# Values estimated by a neural network for known or invented materials

We ran ML-r2SCAN on SiO2/HfO2 (amorphous, oxide dipole layer with Ce/Pm = 50/50) (remark: a learned potential made the glass; this method failed a lab check; the HfO2 is largely crystalline) and found that its threshold voltage shift is -0.506 V.
When the a-SiO2/a-HfO2 interface with Tb–W oxide interlayer (cation ratio 50:50, total cation dose 10.9×10¹⁴ cm⁻²) is calculated with ML-r2SCAN (remark: a learned potential made the glass; this method failed a lab check; the HfO2 is largely crystalline), the threshold voltage shift is -0.229 V.
When amorphous SiO2/HfO2 with an oxide layer of 50% Mg and 50% Lu is calculated with ML-r2SCAN (remark: a learned potential made the glass; this method failed a lab check; the HfO2 is largely crystalline), the threshold voltage shift is -0.283 V.
When SiO2/HfO2 (amorphous, oxide dipole layer with Yb/Nb = 50/50) is calculated with ML-r2SCAN (remark: a learned potential made the glass; this method failed a lab check; the HfO2 is largely crystalline), the threshold voltage shift is -0.090 V.
We ran ML-r2SCAN on SiO2/HfO2 (amorphous, oxide dipole layer with Nb/In = 75/25) (remark: a learned potential made the glass; this method failed a lab check; the HfO2 is largely crystalline) and found that its threshold voltage shift is -0.177 V.
When SiO2/HfO2 (amorphous, oxide dipole layer with Y/P = 75/25) is calculated with ML-r2SCAN (remark: a learned potential made the glass; this method failed a lab check; the HfO2 is largely crystalline), the threshold voltage shift is -0.345 V.
When amorphous SiO2/HfO2 with an oxide layer of Tb is calculated with ML-r2SCAN (remark: a learned potential made the glass; this method failed a lab check; the HfO2 is largely crystalline), the threshold voltage shift is -0.410 V.
We ran ML-r2SCAN on SiO2/HfO2 (amorphous, oxide dipole layer with Mg/Tl = 75/25) (remark: a learned potential made the glass; this method failed a lab check; the HfO2 is largely crystalline) and found that its threshold voltage shift is -0.613 V.